Compound & Symmetry & Case & Method & Remark & Result \\
\hline
Pb₃Sb on an a-HfO₂ substrate & - & - & ML-r2SCAN & a learned potential made the glass & ideal work of separation with unrelaxed surfaces 0.25 J/m^2 \\
Si0.90625Ge0.09375/Si0.4375Ge0.5625 on Si0.5Ge0.5(001) & - & - & ML-HSE06 with spin–orbit coupling & this method failed a lab check & valence band offset ΔEv (positive if lower in Si₀.₄₃₇₅Ge₀.₅₆₂₅) -0.28 eV \\
Mg₃Pd₄Si(001) surface & #123 & - & ML-r2SCAN+rVV10 & - & electron work function 4.09 eV \\
U₂Ni₇ & #166 & - & ML-r2SCAN, quasi-harmonic to first order & - & mean linear thermal expansion coefficient at room temperature from r2SCAN 11.1 ×10⁻⁶ K⁻¹ \\
Ca3Mo3C3Br3NO3 & P63/mmc & - & ML-DD-r2SCANH with spin-orbit coupling & - & predicted band-gap energy 2.09 eV \\
Li₈SiAs₄Pd₃ & #8 & - & ML-r2SCAN & without LO-TO splitting & highest phonon wavenumber at q = 0 (without LO–TO splitting) 459 cm⁻¹ \\
CaCuGa₆ & #123 & - & ML-r2SCAN & - & bulk modulus K 72 GPa \\
In₂TeS & #160 & - & ML-HSEsol & without LO-TO splitting & highest phonon wavenumber at q = 0 (without LO–TO splitting) 276 cm⁻¹ \\
La₄Sn₁₀Ir₃S₂₇ & #38 & - & ML-r2SCAN+rVV10 & - & modulus of rigidity 27.3 GPa \\
Ca₂CdAs₂ & #8 & C_As center & an ML model of the study of a defect (r2SCAN+rVV10, against HSE06's band edges) & further charges may be stable & defect formation energy at mid-gap under the most favorable growth conditions 2.88 eV \\
CuAu(101) in contact with MgWO₄(010) & - & - & ML-r2SCAN+rVV10 & this method failed a lab check & work of separation 0.59 J/m^2 \\
BeIn₅Sn₂O₁₂ & #146 & - & ML-r2SCAN & - & bulk modulus K 167 GPa \\
BaZrGe₃O₉ & #188 & Nb_Zr center & ML-HSE06 & further charges may be stable & acceptor ionization energy (0/-) 5.00 eV \\
amorphous B49P40Ca11 oxide & - & - & ML-r2SCAN & a learned potential made the glass & static relative permittivity 4.97 \\
BeSnAsP & #24 & Fe_Sn center & ML-r2SCAN with HSE06 band edges & further charges may be stable & acceptor ionization energy (0/-) 0.29 eV \\
LiCa₂IBr₂ClF & #2 & - & ML-r2SCAN+rVV10 & - & modulus of rigidity 8.2 GPa \\